Surrogate-model predictions for real and hypothetical materials:

NiRh2Al [No. 139] | ML-r2SCAN | ε2^inter(0.75 eV) 33.4
Ba2RhB10 [No. 55] | ML-r2SCAN | ε2^inter(0.75 eV) 9.7
ScPd [Pnma] | ML-r2SCAN | ε2^inter(0.75 eV) 47.1
La3Cu4P4 [No. 71] | ML-r2SCAN | ε2^inter(0.75 eV) 16.6
Mn2Zn2CuNiAu2 [No. 156] | ML-r2SCAN | ε2^inter(0.75 eV) 30.8
Mg5ZnAs [No. 123] | ML-r2SCAN | ε2^inter(0.75 eV) 30.0
ordered CuTe0.5S0.5 [No. 115] | ML-r2SCAN | ε2^inter(0.75 eV) 26.5
InNiPdRh [R-3m] | ML-r2SCAN | ε2^inter(0.75 eV) 50.1
Sr2NiCu3Ge2 [No. 107] | ML-r2SCAN | ε2^inter(0.75 eV) 30.2
SrMg5Al6 [Cmmm] | ML-r2SCAN | ε2^inter(0.75 eV) 66
LaRhGa [No. 14] | ML-r2SCAN | ε2^inter(0.75 eV) 41.8
Sc2CaZn5 [I4/mmm] | ML-r2SCAN | ε2^inter(0.75 eV) 36.4